Surrogate-model predictions (not simulated directly):

We ran ML-r2SCAN+rVV10 on Mg5GeBr12 (C2/m) and found that its hole effective mass is 2.86 m_e. We ran ML-r²SCAN on the (001) surface of YHf2 (I-4m2) and found that its DFT-r2SCAN CO adsorption energy is -3.79 eV. When ZnSr2F6 (P2_1/c) is calculated with ML-HSE, the electronic contribution to the dielectric constant is 2.08. We ran ML-r2SCAN0 on Sc2MgO4 (Pbam) (remark: without LO-TO splitting) and found that its highest Γ-point phonon frequency is 691 cm⁻¹. When PtLaPO (P-1) is calculated with ML-r²SCAN (remark: without LO-TO splitting), the highest Γ-point phonon frequency is 508 cm⁻¹. We ran ML-r2SCAN+rVV10 with HSE06 band edges on a film of RuAl(110) on LiTaO3(11−20) and found that its n-SBH is 1.49 eV. We ran ML-r²SCAN on ScSiPt(1 1 -1) (C2/m) and found that its E_vac − E_F is 3.51 eV. When a-Sc0.5Si0.36La0.14Ox is calculated with ML-r2SCAN with HSE06's shift (remark: a learned potential made the glass; this method failed a lab check), the estimated E_g (Tauc) is 5.91 eV. When NiB/Si(110), with Sc segregation is calculated with ML-r²SCAN, the interfacial energy is 0.03 J m⁻². We ran ML-HSE on Al2SiSe (I-42d) and found that its estimated band-gap energy is 1.77 eV. When H in W at 550 K is calculated with ML-r²SCAN, the grain boundary segregation free energy is -1.43 eV. When Ni5CoCr3ZnB5 (P-1) is calculated with ML-r²SCAN, the electrical resistivity at 300 K is 69 μΩ cm.